Estimated by a model fitted to DFT

[ML-estimated HSE06] ferroelectric orthorhombic HfO2, Ag_Hf substitutional defect adjacent to the Si-on-Hf substitution: complex binding energy for total charge -1 = 1.1 eV
[ML-estimated HSE06] α-Al2O3 (R-3c), 1NN complex of Fe at an interstitial site with Cl at a site normally held by O: pair binding energy (Cl_O(+1) + Fe_i(0) → Cl_O–Fe_i(+1)) = 0.35 eV